Estimates for ideal, clean interfaces

Within ML-predicted r2SCAN+rVV10, a film of C2/c Cu₆Sn₅(001) on I4/mmm In(001) is found to have a work of interfacial separation of 1.6 J/m². Within ML-predicted r2SCAN+rVV10, P-421m AgYTe2(101) on Pnma ThS2(001) is found to have a work of interfacial separation of 1.1 J/m². a film of I4/mmm Mn₃Ga(001) on P-62m TaN(10-11) was studied in ML-predicted r2SCAN+rVV10, where its work of interfacial separation equals 3.3 J/m². a film of I4/mmm In(110) on Fm-3m MgSe(100) was studied in ML-predicted r2SCAN+rVV10 (remark: this method failed a lab check: work of separation), where its work of interfacial separation equals 0.4 J/m². P63/mcm Y5Ge3(10-10) on P4/mbm Hf3Si2(110) was studied in ML-predicted r2SCAN+rVV10, where its work of interfacial separation equals 3.2 J/m². a film of Pm-3m LaZn(100) on I-4 Cu₂ZnSnS₄(100) was studied in ML-predicted r2SCAN+rVV10 (remark: this method failed a lab check: work of separation), where its work of interfacial separation equals 2.9 J/m². a film of Pm-3m FeNi₃(111) on Fm-3m Pb(100) was studied in ML-predicted r2SCAN+rVV10, where its work of interfacial separation equals 2.1 J/m². a film of P3₁12 V₆C₅(0001) on R-3m Bi₄Se₃(0001) was studied in ML-predicted r2SCAN+rVV10, where its work of interfacial separation equals 1.6 J/m². a film of Ccce AuSn₄(001) on P-3m1 La₂O₃(0001) was studied in ML-predicted r2SCAN+rVV10 (remark: this method failed a lab check: work of separation), where its work of interfacial separation equals 0.7 J/m². a film of Pm-3n Nb₃Sn(100) on Cmc2₁ Bi₂SiO₅(110) was studied in ML-predicted r2SCAN+rVV10 (remark: this method failed a lab check: work of separation), where its work of interfacial separation equals 2.5 J/m². a film of Cmcm NaAlF₄(010) on Pm-3m CsBr(110) was studied in ML-predicted r2SCAN+rVV10, where its work of interfacial separation equals 0.3 J/m². Within ML-predicted r2SCAN+rVV10, Pnma Ni2Si(001) on P4/nmm LaOF(100) (remark: this method failed a lab check: work of separation) is found to have a work of interfacial separation of 1 J/m². Within ML-predicted r2SCAN+rVV10, Fm-3m Ni(100) on P63/mmc SrCuAs(10-10) (remark: this method failed a lab check: work of separation) is found to have a work of interfacial separation of 1.8 J/m². Within ML-predicted r2SCAN+rVV10, a film of Fd-3m SrPd₂(111) on Fm-3m Pd(111) is found to have a work of interfacial separation of 2.7 J/m². Within ML-predicted r2SCAN+rVV10, a film of Fm-3m CaF₂(111) on Fm-3m Cs₂TeBr₆(111) is found to have a work of interfacial separation of 0.3 J/m². a film of Fm-3m HoTe(100) on R-3c IrF₃(10-11) was studied in ML-predicted r2SCAN+rVV10 (remark: this method failed a lab check: work of separation), where its work of interfacial separation equals 3 J/m².